Task: estimate the ML-r2SCAN and r2SCAN+rVV10 result for Ba3SnGe3Se (Fmm2).
Answer: static relative permittivity 18

Q: What does ML-r2SCAN+rVV10 give for monoclinic H27C24N12Cl9O8 (P21/c, no. 14)?
A: The G is 7 GPa.

Task: estimate the ML-r2SCAN+rVV10 result for amorphous TeO2-BaO-TiO2 (26 mol% BaO and 9 mol% TiO2, balance TeO2) (remark: a learned potential made the glass).
Answer: ΔE_f -1.8 eV atom⁻¹

Task: estimate the ML-r²SCAN result for trigonal Zr2B3Pt4Rh3 (P3, no. 143).
Answer: heat of formation -0.7 eV atom⁻¹

Task: estimate the ML-r2SCAN+rVV10 with HSE06 band edges result for tetragonal TiAlN2(001) [rock salt (100)] on top of orthorhombic Ag5SbS4(010) (remark: this method failed a lab check).
Answer: n-type SBH 0.4 eV

Task: estimate the ML model of the study of a defect (r2SCAN+rVV10, against HSE06's band edges) result for Tl substituting for Ca (Tl_Ca) in orthorhombic CaAgSF (Ibam, no. 72) (remark: further charges may be stable).
Answer: E_form (mid-gap Fermi level, growth conditions favoring the defect) 0.8 eV

Task: estimate the ML-r2SCAN+rVV10 result for amorphous Sb17La18Se65 (remark: a learned potential made the glass).
Answer: dens. 5.4 g/cc

Task: estimate the ML-r²SCAN result for orthorhombic CaLaCuS3 (Pnma, no. 62) (at a temperature of 300 K).
Answer: phonon thermal conductivity of the isotopically pure crystal 2.0 W m⁻¹ K⁻¹